Crystal	Functional	Remark	Result
In0.875Ga0.125As0.4375Sb0.5625/In0.1875Al0.8125As0.125Sb0.875 heterojunction, strained to InAs0.8125Sb0.1875 (001)	ML-HSE06 + SOC	this method failed a lab check	CBO (In0.1875Al0.8125As0.125Sb0.875 relative to In0.875Ga0.125As0.4375Sb0.5625) 1.13 eV
AlAs0.3125Sb0.6875/GaAs0.5625Sb0.4375 heterojunction, strained to AlAs (110)	ML-HSE06 + SOC	this method failed a lab check	CBO (GaAs0.5625Sb0.4375 relative to AlAs0.3125Sb0.6875) 0.30 eV
In0.125Al0.4375Ga0.4375Sb/AlAs0.125Sb0.875 on GaSb(001)	ML-HSE06 + SOC	this method failed a lab check	CBO (AlAs0.125Sb0.875 relative to In0.125Al0.4375Ga0.4375Sb) 0.04 eV
Zn0.0625Cd0.9375Se/In0.8125Al0.1875As0.5625Sb0.4375 heterojunction, strained to Zn0.125Cd0.875Se (001)	ML-HSE06 + SOC	this method failed a lab check	CBO (In0.8125Al0.1875As0.5625Sb0.4375 relative to Zn0.0625Cd0.9375Se) 0.24 eV
Zn0.3125Cd0.6875Se/Hg0.4375Cd0.5625S0.625Se0.375 heterojunction, strained to CdTe (001)	ML-HSE06 + SOC	this method failed a lab check	CBO (Hg0.4375Cd0.5625S0.625Se0.375 relative to Zn0.3125Cd0.6875Se) -0.52 eV
InP/Zn0.1875Cd0.8125Se heterojunction, strained to In0.875Ga0.125P (110)	ML-HSE06 + SOC	this method failed a lab check	CBO (Zn0.1875Cd0.8125Se relative to InP) -0.25 eV
In0.0625Al0.875Ga0.0625Sb/In0.875Ga0.125As heterojunction, strained to InAs (110)	ML-HSE06 + SOC	this method failed a lab check	CBO (In0.875Ga0.125As relative to In0.0625Al0.875Ga0.0625Sb) -1.34 eV
In0.4375Ga0.5625P0.1875Sb0.8125/In0.4375Al0.5625Sb heterojunction, strained to InP (001)	ML-HSE06 + SOC	this method failed a lab check	CBO (In0.4375Al0.5625Sb relative to In0.4375Ga0.5625P0.1875Sb0.8125) 0.23 eV
GaSb/In0.8125Al0.1875As heterojunction, strained to AlAs0.25Sb0.75 (001)	ML-HSE06 + SOC	this method failed a lab check	CBO (In0.8125Al0.1875As relative to GaSb) -0.71 eV
In0.25Ga0.75As/CdS0.75Se0.25 on In0.25Al0.75As(001)	ML-HSE06 + SOC	this method failed a lab check	CBO (CdS0.75Se0.25 relative to In0.25Ga0.75As) -0.20 eV
In0.1875Al0.6875Ga0.125As/GaAs heterojunction, strained to Ge (110)	ML-HSE06 + SOC	this method failed a lab check	CBO (GaAs relative to In0.1875Al0.6875Ga0.125As) -0.15 eV
GaSb/Cd0.8125Mg0.1875S heterojunction, strained to InP (110)	ML-HSE06 + SOC	this method failed a lab check	CBO (Cd0.8125Mg0.1875S relative to GaSb) -0.52 eV
In0.375Al0.625As0.75P0.25/InP heterojunction, strained to In0.625Al0.375As (001)	ML-HSE06 + SOC	this method failed a lab check	CBO (InP relative to In0.375Al0.625As0.75P0.25) -0.47 eV
Al0.4375Ga0.5625Sb/AlAs0.375Sb0.625 on Al0.75Ga0.25Sb(001)	ML-HSE06 + SOC	this method failed a lab check	CBO (AlAs0.375Sb0.625 relative to Al0.4375Ga0.5625Sb) -0.17 eV
In0.4375Ga0.5625Sb/InP heterojunction, strained to In0.5625Al0.4375Sb (001)	ML-HSE06 + SOC	this method failed a lab check	CBO (InP relative to In0.4375Ga0.5625Sb) -0.29 eV
GaAs0.6875Sb0.3125/Hg0.3125Mg0.6875S heterojunction, strained to GaAs (001)	ML-HSE06 + SOC	this method failed a lab check	CBO (Hg0.3125Mg0.6875S relative to GaAs0.6875Sb0.3125) -0.38 eV